Surrogate-model predictions

{"formula": "Ti3B4(001)/CsCuO(110) interface", "xc": "surrogate r²SCAN+rVV10", "remark": "this method failed a lab check: work of separation", "work of separation [J/m²]": 0.3}
{"formula": "ThN(100)/Nb2B3(010) interface", "xc": "surrogate r²SCAN+rVV10", "work of separation [J/m²]": 2.3}
{"formula": "SrHfO3(010)/ZnRh2O4(110) interface", "xc": "surrogate r²SCAN+rVV10", "work of separation [J/m²]": 1.9}
{"formula": "HfTe2(0001)/trigonal La2O3(01-11) interface", "xc": "surrogate r²SCAN+rVV10", "remark": "this method failed a lab check: work of separation", "work of separation [J/m²]": 0.5}
{"formula": "V3B4(001)/Pt2Si(101) interface", "xc": "surrogate r²SCAN+rVV10", "work of separation [J/m²]": 3.9}
{"formula": "Fm-3m Co2FeAl(100) on P63/mmc Co(10-10)", "xc": "surrogate r²SCAN+rVV10", "work of separation [J/m²]": 4.4}
{"formula": "Ce(111) on top of ZrC(110) (rock salt structure)", "xc": "surrogate r²SCAN+rVV10", "remark": "this method has passed no lab check, and failed one on pairs that react", "work of separation [J/m²]": 3.7}
{"formula": "P42/mnm IrO2(110) on Im-3m Cr(100)", "xc": "surrogate r²SCAN+rVV10", "work of separation [J/m²]": 4.6}
{"formula": "R-3m Bi2Te2S(0001) on Fddd RuGa2(001)", "xc": "surrogate r²SCAN+rVV10", "work of separation [J/m²]": 0.8}
{"formula": "P63mc MoN(11-20) on I41/amd Sn(101)", "xc": "surrogate r²SCAN+rVV10", "work of separation [J/m²]": 2.1}
{"formula": "ZnSe(110)/Gd3BiO3(100) interface", "xc": "surrogate r²SCAN+rVV10", "work of separation [J/m²]": 1}
{"formula": "LaPb3(100)/In(001) interface", "xc": "surrogate r²SCAN+rVV10", "work of separation [J/m²]": 1.2}
{"formula": "I4/mcm CoSn2(101) on I4/mmm TiGa3(101)", "xc": "surrogate r²SCAN+rVV10", "work of separation [J/m²]": 2}
{"formula": "LiZn(111)/Cu2SnTe3(101) interface", "xc": "surrogate r²SCAN+rVV10", "work of separation [J/m²]": 1.4}
{"formula": "Mo3Ge(100)/Mo5Si3(100) interface", "xc": "surrogate r²SCAN+rVV10", "work of separation [J/m²]": 4.4}
{"formula": "VTc(111)/CuAl(001) interface", "xc": "surrogate r²SCAN+rVV10", "work of separation [J/m²]": 4.5}
{"formula": "Nb(110)/V5Si3(100) interface", "xc": "surrogate r²SCAN+rVV10", "work of separation [J/m²]": 4.4}
{"formula": "Pnma TiB(101) on I4/mcm Ta2Si(101)", "xc": "surrogate r²SCAN+rVV10", "work of separation [J/m²]": 4.8}
{"formula": "Mo3Ge(100)/Ti9Se2(010) interface", "xc": "surrogate r²SCAN+rVV10", "work of separation [J/m²]": 3.2}
{"formula": "Nb5Se4(110)/Co2FeAl(111) interface", "xc": "surrogate r²SCAN+rVV10", "work of separation [J/m²]": 2.2}
{"formula": "Pbcn W2C(101) on P4/mmm NbIr(110)", "xc": "surrogate r²SCAN+rVV10", "work of separation [J/m²]": 5.2}
{"formula": "Cmcm Zr3AlN(001) on R-3m AgScO2(0001)", "xc": "surrogate r²SCAN+rVV10", "remark": "this method failed a lab check: work of separation", "work of separation [J/m²]": 2.5}
{"formula": "InSe(0001) (P63/mmc)/SrZnF4(101) interface", "xc": "surrogate r²SCAN+rVV10", "work of separation [J/m²]": 0.3}
{"formula": "Ti(0001) on top of MoB2(10−14) (rhombohedral MoB2 structure)", "xc": "surrogate r²SCAN+rVV10", "remark": "this method has passed no lab check, and failed one on pairs that react", "work of separation [J/m²]": 5.4}